Compound  Method  Remark  Electron barrier [eV]
3C-SiC with a SiGeO4 overlayer  ML-r2SCAN with hybrid band edges  a learned potential made the glass; this method failed a lab check  2.19
amorphous Ga0.6Nb0.4O1.9 on 4H-SiC  ML-r2SCAN with hybrid band edges  a learned potential made the glass; this method failed a lab check  0.03